Surrogate-model predictions

Compound; Method; Remark; Ideal work of separation (W_sep) [J/m^2]
Re(0001)/Bi2O3(010) (bismite type) interface; ML-predicted r2SCAN+rVV10; this method failed a lab check: a work of adhesion's change between two substrates; 1.31